Estimated by a model fitted to DFT

When the 1NN complex of the P_Zr substitutional defect with P on the Zr sublattice in monoclinic ZrO2 [P21/c] is calculated with estimated HSE06, the pair binding energy (P_Zr(-1) + P_Zr(+1) → P_Zr–P_Zr(0)) is 1.43 eV.

We ran surrogate HSE06 on the nearest-neighbour configuration of a single Zr atom replacing Si and an extra Hf atom between lattice sites in hafnon, HfSiO4 and found that its binding energy (positive if they attract) (Zr_Si(0) + Hf_i(-2) → Zr_Si–Hf_i(-2)) is 1.27 eV.

We ran ML-predicted HSE06 on C on Zr's site next to Na on Hf's site in HfZrO4 [Pc] (an ordered alloy) (remark: shallow levels aren't counted) and found that its E(-3/-5) − E_VBM is 4.9 eV.

We ran estimated HSE06 on In on Ce's site next to Mg on Ce's site in ceria (CeO2) (remark: shallow levels aren't counted) and found that its ε(+1/0) − E_V is 0.76 eV.

When Cd_i in the +2 charge state in BN (zinc-blende) is calculated with surrogate r2SCAN, the migration energy is 1.7 eV.

We ran ML-estimated r2SCAN on B(i)(-1) in InGaAs2 [P-4m2] (ordered zinc-blende) and found that its migration energy is 1.01 eV.

When the Nb_C-Cl_i pair in 4H-SiC [P63mc] is calculated with estimated HSE06, the binding energy in the neutral charge state is 2.24 eV.

We ran ML-predicted HSE06 on the B_Si-Zn_Si pair in low quartz (SiO2) and found that its E_B (neutral) is 1.55 eV.